{"formula": "Fe2ThO5", "sg": "C2/c", "xc": "ML-r2SCAN+U", "hole mass [m_0]": 2.77}
{"formula": "TiSe4O4·6H2O", "sg": "P21/c", "xc": "ML-r2SCAN+U+rVV10", "hole mass [m_0]": 5.2}
{"formula": "Li₃O₈Se₅", "sg": "C2/m, no. 12", "xc": "ML-r2SCAN+U", "hole mass [m_0]": 2.86}
{"formula": "Bi₂La₂O₇", "sg": "P2₁, no. 4", "xc": "ML-r2SCAN", "hole mass [m_0]": 5.3}
{"formula": "F₆Li₂O₂PSb", "sg": "P1, no. 1", "xc": "ML-r2SCAN", "hole mass [m_0]": 9.4}
{"formula": "Be₃Se₄Tl₂", "sg": "C2/c, no. 15", "xc": "ML-r2SCAN+rVV10", "hole mass [m_0]": 0.55}
{"formula": "Ba4HfTi2Ge3O16", "sg": "Cc", "xc": "ML-r2SCAN", "hole mass [m_0]": 5.9}
{"formula": "Br₆CsNaPa", "sg": "P-31c, no. 163", "xc": "ML-r2SCAN+rVV10", "hole mass [m_0]": 48}
{"formula": "BaF₄NZr", "sg": "P2₁/m, no. 11", "xc": "ML-r2SCAN", "hole mass [m_0]": 5.2}
{"formula": "AgCu₄F₁₆Li₇", "sg": "Fd-3m, no. 227", "xc": "ML-r2SCAN+rVV10", "hole mass [m_0]": 16.4}
{"formula": "Sm2OS2", "sg": "P21/c", "xc": "ML-r2SCAN", "hole mass [m_0]": 1.06}
{"formula": "RbAgAl2Br8", "sg": "P-3", "xc": "ML-r2SCAN+rVV10", "hole mass [m_0]": 4.2}
{"formula": "AsHg₂Na₂O₈V", "sg": "P-1, no. 2", "xc": "ML-r2SCAN", "hole mass [m_0]": 3.7}
{"formula": "ClHSeZr", "sg": "R3m, no. 160", "xc": "ML-r2SCAN+rVV10", "hole mass [m_0]": 0.86}
{"formula": "S₈V₄Y", "sg": "F-43m, no. 216", "xc": "ML-HSE06", "hole mass [m_0]": 3.9}
{"formula": "C₂₂H₁₄N₈O₁₄", "sg": "P-1, no. 2", "xc": "ML-r2SCAN+rVV10", "hole mass [m_0]": 9.6}
{"formula": "Li₈S₆Si", "sg": "Pmn2₁, no. 31", "xc": "ML-r2SCAN", "hole mass [m_0]": 1.71}
{"formula": "Hf₂N₂O", "sg": "P-1, no. 2", "xc": "ML-r2SCAN, averaged at 300 K, over all directions", "direction-averaged hole mass [m_0]": 1.47}
{"formula": "Li3PdS4·3H2O", "sg": "R3", "xc": "ML-r2SCAN", "hole mass [m_0]": 4.9}
{"formula": "LiAlOsCl7F", "sg": "C2/m", "xc": "ML-r2SCAN+rVV10", "hole mass [m_0]": 4.9}
{"formula": "EuGd₆I₁₂Os", "sg": "P-1, no. 2", "xc": "ML-r2SCAN+rVV10", "hole mass [m_0]": 5.5}
{"formula": "NaAsH·H₂O", "sg": "C2/m, no. 12", "xc": "ML-r2SCAN+rVV10", "hole mass [m_0]": 1.46}
{"formula": "Sn(PO4)F", "sg": "Cmme", "xc": "ML-r2SCAN", "hole mass [m_0]": 2.78}
{"formula": "AlCs₂F₆Tl", "sg": "Fm-3m, no. 225", "xc": "ML-r2SCAN", "hole mass [m_0]": 2.09}
{"formula": "Cl₂Cs₂K₂O", "sg": "I4/mmm, no. 139", "xc": "ML-r2SCAN+rVV10", "hole mass [m_0]": 1.72}
{"formula": "CsMoHP2O9", "sg": "P21/c", "xc": "ML-r2SCAN", "hole mass [m_0]": 10.8}
{"formula": "Cd₂N₃V", "sg": "Cmc2₁, no. 36", "xc": "ML-r2SCAN, averaged at 300 K, over all directions", "direction-averaged hole mass [m_0]": 1.27}
{"formula": "Al6CoCuO12", "sg": "R3", "xc": "ML-r2SCAN, averaged at 300 K, over all directions", "direction-averaged hole mass [m_0]": 5.8}
{"formula": "Ga2Se2ClF", "sg": "Pnma", "xc": "ML-r2SCAN", "hole mass [m_0]": 1.19}
{"formula": "YMgO2F", "sg": "R3m", "xc": "ML-r2SCAN", "hole mass [m_0]": 2.73}
{"formula": "F₁₆Hf₂K₄Ni", "sg": "C2/c, no. 15", "xc": "ML-r2SCAN", "hole mass [m_0]": 21.3}
{"formula": "B₂MoO₁₂Pb₆", "sg": "Cm, no. 8", "xc": "ML-r2SCAN+rVV10", "hole mass [m_0]": 2.33}